Estimates, from a fitted model

Cu$_{1.8}$Bi$_{0.2}$O exhibits an ML-estimated band-gap energy of 1.99 eV.